Machine-learning estimates for real and hypothetical materials (not calculations).

ML-r2SCAN with HSE06 band edges gives an Y3Si5 contact to AlGaN2 (000-1) (remark: this method failed a lab check) an electron barrier height of 1.2 eV.
ML-DD-RSH-CAM with spin-orbit coupling predicts that yttrium cobaltite (YCoO3) [P63cm, No. 185] has a predicted VBM–CBM gap of 3.9 eV.
ML-DFT-r2SCAN gives K3As5O9 [P31m] a conduction-band effective mass of 1.0 m_0.
ML-DFT-r2SCAN predicts that the (100) surface of Cs3PO4 [Pnma] (from the bulk band edges) has an ionization energy of 4.4 eV.
ML-r2SCAN+rVV10 on a learned potential's paths predicts that Se hopping between interstitial positions in aluminium selenide (Al2Se3) [R-3m, No. 166] (path: the easiest) has a migration energy of 0.5 eV.
ML-DFT-r2SCAN gives Zr2Ga on GaSb(110) an interfacial energy per unit area (γ_int) of 0.3 J/m2.
an ML model of a dielectric-dependent hybrid + spin-orbit coupling predicts that the BiAl0.25Lu0.75O3–CaTiO3 heterointerface, pseudomorphic on LaScO3(001) (remark: this method failed a lab check) has a conduction band offset Ec(CaTiO3) − Ec(BiAl0.25Lu0.75O3) of -0.7 eV.
ML-r2SCAN with HSE06 band edges predicts that a ScIr contact to InP (001) (remark: this method failed a lab check) has an electron barrier height of 0.2 eV.
ML-r2SCAN with HSE06 band edges predicts that a Fe substitutional on Zn (FeZn) in BaO3Zn2 [Immm, No. 71] (remark: further charges may be stable) has a transition level ε(0/+) measured from the VBM of 2.5 eV.
ML-DFT-HSE06 predicts that MnAl35ON35 [P3m1] has a ΔHf of -1.5 eV atom⁻¹.
ML-DFT-r2SCAN predicts that Al–Si–O–N glass (21 at.% Al, 20.2 at.% Si, 33 at.% O and 25.9 at.% N) (remark: a learned potential made the glass) has a DC dielectric constant of 8.
ML-DFT-r2SCAN gives a (10-12)-oriented GaLa2MgPd4 surface [P-3m1, No. 164] a work function Φ of 3.4 eV.